Q: What does ML-r²SCAN give for the (22-1) Ag8ScAs7Se8S8 surface (C2)?
A: The surface energy γ is 0.3 J/m².

Task: estimate the ML-r²SCAN result for the (10-1) Cd15Mg16AlAsTe31 surface (P1).
Answer: surface energy γ 0.3 J/m²